Calculated results with some random noise added

With approximate HSE06, we obtain for Ga on the P site in zinc-blende InP a location of ε(0/-1) above the valence band edge of 0.98 eV. With approximate HSE06, we obtain for the H_i-H_i pair in α-quartz SiO2 (remark: H_i–H_i(+2) is lower with its parts further apart) a position of the +2/0 level above the VBM of 2.64 eV. Calculations on a B_C substitution next to B on the Si site in 4H-SiC (space group P63mc) with approximate HSE06 yield a transition level for -1/-2 relative to the VBM of 1.9 eV. With approximate HSE06, we obtain for Hf on the Al sublattice paired with the Si_Al substitutional defect at nearest-neighbour distance in θ-Al2O3 (space group C2/m) a thermodynamic 0/-1 level above the valence band of 6.28 eV. Calculations on substitutional Au on the Si sublattice next to interstitial F in silicon with approximate HSE06 yield a +2/+1 thermodynamic level (from VBM) of -0.38 eV. With approximate HSE06, we obtain for Lu in place of one Hf atom next to a Mg atom occupying a Hf site in monoclinic HfO2 (remark: the host may rearrange around Lu_Hf–Mg_Hf(0); the host may rearrange around Lu_Hf–Mg_Hf(-1)) a (0/-1) level measured from the valence band maximum of 0.86 eV. Calculations on the V_Al-V_O complex in rhombohedral perovskite LaAlO3 with approximate HSE06 (remark: the host may rearrange around v_Al–v_O(+1)) yield a thermodynamic charge transition level (+1/-1) from the valence band of 0.81 eV. With approximate HSE06, we obtain for an extra H atom between lattice sites and an empty O lattice site on neighbouring sites in HfZrO4 (space group Pc) (an ordered alloy) a transition level above valence band (-2/-3) of 5.5 eV. With approximate HSE06, we obtain for S on the C site in diamond (C) a 0/-1 level relative to the VBM of 5.39 eV. With approximate HSE06, we obtain for substitutional Ga on the As sublattice next to Mg replacing a Ga atom in zinc-blende GaAs (space group F-43m) a +3/0 charge-state transition energy above the VBM of 0.74 eV. With approximate HSE06, we obtain for the Zn_Ga-V_As pair in In0.5Ga0.5As, with In and Ga in alternate (001) planes (the real alloy is mostly random) a transition level above valence band (+2/0) of 0.25 eV. Calculations on Mg in place of one B atom paired with Mg substituting for B in cubic BN with approximate HSE06 yield a ε(0/-1) − E_V of 0.44 eV.